# Predictions of a model fitted to DFT for real and hypothetical materials (not first-principles results)

Task: estimate the ML-DFT-r2SCAN result for MgSeO3·H2O in P212121.
Answer: static relative permittivity 6.18

Task: estimate the ML-r²SCAN+U and HSE06 result for ZnGe(BO3)2 in R-3, no. 148.
Answer: static relative permittivity 9.7

Task: estimate the ML-DFT-r2SCAN result for Ba5Ta5P5S12O18 in P1, no. 1.
Answer: static relative permittivity 10.8

Q: What does ML-DFT-r2SCAN give for BeGeP2 in I-42d?
A: The static relative permittivity is 10.7.

Q: What does ML-r²SCANh give for Cs3YBiSb in R-3, no. 148?
A: The static relative permittivity is 9.8.

Q: What does ML-r²SCANh give for La2Ga4O9 in Pbam, no. 55?
A: The static relative permittivity is 16.0.

Task: estimate the ML-r²SCAN+U, with HSE06's ε∞ result for BiMgO(VO4) in P-1, no. 2.
Answer: static relative permittivity 12.9

Task: estimate the ML-DFT-r2SCAN result for ScTaPd2Sb2 in Pmn2_1, no. 31.
Answer: static relative permittivity 23.3

Task: estimate the ML-DFT-r2SCAN result for Sr2Sb2O7 in Ima2, no. 46.
Answer: static relative permittivity 13.8

Task: estimate the ML-r²SCAN+U result for Li4Ni4Rh2O9 in P2_1, no. 4.
Answer: static relative permittivity 13.7

Q: What does ML-r²SCAN+U, with HSE06's ε∞ give for Bi2HgMnO6 in C2/c, no. 15?
A: The static relative permittivity is 36.6.

Q: What does ML-DFT-r2SCAN give for Ca(HBr2)2 in R3, no. 146?
A: The static relative permittivity is 6.41.

Task: estimate the ML-r²SCAN and r²SCAN+rVV10 result for Al4BiSb3 in R3m, no. 160.
Answer: static relative permittivity 12.3

Task: estimate the ML-r²SCAN+U and HSE06 result for MgHfGa2O6 in R3.
Answer: static relative permittivity 15.8

Q: What does ML-r²SCAN+rVV10 give for RaAl2O4 in C2, no. 5?
A: The static relative permittivity is 10.9.

Task: estimate the ML-r²SCAN+rVV10 result for RbSb3S5 in P2_1/c, no. 14.
Answer: static relative permittivity 28.5